Output of a DFT surrogate for known or invented materials

Calculations on orthorhombic Ga5P3Se3 (Pmm2) (evaluated at temperature T = 300 K) with ML-r2SCAN yield an isotopically pure lattice thermal conductivity of 12.8 W/(m K).
With ML-r2SCAN, we obtain for monoclinic Al2B4O9 (Pc) a hole mass of 7.6 m_e.